Machine-learning estimates, not calculations

Within ML-hybrid DFT (HSE06), the Al vacancy neighboring Al-site Mn in AlN (aluminum nitride) (remark: shallow levels aren't counted) is found to have a trap level Et − Ev (3-/2-) of 3.04 eV.